Estimates, from a fitted model

Columns: ML-estimated Debye temperature θ_D [kelvin]; ML-estimated average volume per atom [Å³]; ML-estimated bulk modulus K [GPa]; ML-estimated thermal conductivity λ [W/(cm K)]; ML-estimated modulus of elasticity [gigapascals]
CaNi<sub>5</sub>, 411, 13.74, 131, 0.47, 170
Ni4Sb6.35Sn5.65, 256, 22.6, 88, 0.31, 110
EuCo<sub>3</sub>Se<sub>4</sub>, 221, 20.2, 53, 0.018, 66
CaSiP, 432, 22.1, 60, 0.13, 100
GdInFe2, 264, 18.63, 79, 0.077, 110
EuCo<sub>2</sub>As<sub>1.7</sub>P<sub>0.3</sub>, 271, 16.97, 56, 0.11, 110
Ba<sub>2</sub>CdAs<sub>0.92</sub>Sb<sub>0.08</sub>P, 211, 31.3, 40.5, 0.009, 56
Cr<sub>0.95</sub>Co<sub>0.05</sub>, 607, 11.91, 175, 0.15, 280
CoPdSb6, 237, 24.1, 86, 0.058, 100
Ba<sub>0.86</sub>Sr<sub>0.14</sub>Mg<sub>3</sub>, 255, 31.2, 26.5, 0.11, 40
BeSnSb<sub>2</sub>, 275, 27.3, 55, 0.08, 75
Tl<sub>6</sub>Zn<sub>3</sub>SiGe<sub>3</sub>Se<sub>14</sub>, 159, 26.5, 26.8, 0.0045, 32
PdV<sub>2</sub>Al<sub>20</sub>, 465, 16.15, 98, 0.19, 140
GdCuSb, 275, 22.3, 71, 0.031, 110
Cr3SnAs, 304, 15.60, 107, 0.030, 120
Hf<sub>0.99</sub>Ce<sub>0.01</sub>GaPd<sub>2</sub>, 191, 16.04, 154, 0.08, 79